Estimates from a network trained on simulations (not calculations)

crystal  space group  functional  onset of direct absorption at 1 per μm [eV]
C8H12Br2As5ORu  P-1, No. 2  ML-r2SCAN+rVV10 shifted to the HSE06 gap  2.65
Na2PbHgF8  C2/m  ML-r2SCAN shifted to the HSE06 gap  4.47
ZnAlPSe  R3m, No. 160  ML-r2SCAN shifted to the HSE06 gap  3.32
K3NaPb2O6  C2/m  ML-r2SCAN shifted to the HSE06 gap  3.02
MgSc2O4  Cmc2_1, No. 36  ML-r2SCAN shifted to the HSE06 gap + SOC  5.18
Rb2MgH4  C2/m, No. 12  ML-r2SCAN shifted to the HSE06 gap  4.71
SrRhHfO6  C2  ML-r2SCAN+U shifted to the HSE06 gap  1.66
CuAl2Sn2P5  P-4, No. 81  ML-r2SCAN+rVV10 shifted to the HSE06 gap  1.73
C15H14N2SbSe  P-1, No. 2  ML-r2SCAN+rVV10 shifted to the HSE06 gap  2.25
NaTaSe2  P6_3/mmc, No. 194  ML-r2SCAN shifted to the HSE06 gap  1.67
K2Ga2SnS6  C2/m  ML-r2SCAN+rVV10 shifted to the HSE06 gap  3.22
Zr(CO3)2  I-42d, No. 122  ML-r2SCAN shifted to the HSE06 gap  5.86